Surrogate-model predictions

zinc-blende GaAs [F-43m], K_Ga substitutional defect and Be at an interstitial site on neighbouring sites by surrogate HSE06 => energy gain upon K_Ga(-1) + Be_i(+2) → K_Ga–Be_i(+1) 1.33 eV